Estimates for ideal, clean interfaces

Calculations on the tetragonal Ti2N(110)/orthorhombic AlInN2(110) [wurtzite (10-10)] interface with estimated r²SCAN+rVV10 (remark: this method failed a lab check: work of separation) yield a work of interfacial separation of 3 J/m2.

Calculations on the cubic ScPd3(111)/monoclinic ScAl3N4(010) [wurtzite (11-20)] interface with estimated r²SCAN+rVV10 (remark: this method failed a lab check: work of separation) yield a work of interfacial separation of 2.1 J/m2.

Calculations on the hexagonal Re(0001)/cubic NaCl(100) interface with estimated r²SCAN+rVV10 (remark: this method failed a lab check: work of separation) yield a work of interfacial separation of 0.4 J/m2.

With estimated r²SCAN+rVV10, we obtain for the tetragonal Ca4As2O(001)/tetragonal HgCdTe2(100) [zincblende (110)] interface a work of interfacial separation of 0.7 J/m2.

With estimated r²SCAN+rVV10, we obtain for the rhombohedral MgCN2(11-20)/monoclinic YTaO4(010) interface a work of interfacial separation of 1.1 J/m2.

Calculations on P63/mmc Co(0001) on I4/mcm TiSb2(101) with estimated r²SCAN+rVV10 yield a work of interfacial separation of 2.9 J/m2.

With estimated r²SCAN+rVV10, we obtain for the orthorhombic NbB(001)/cubic YSb(100) interface a work of interfacial separation of 2.4 J/m2.

With estimated r²SCAN+rVV10, we obtain for the fcc Co(111)/rock-salt TbTe(100) interface a work of interfacial separation of 2.2 J/m2.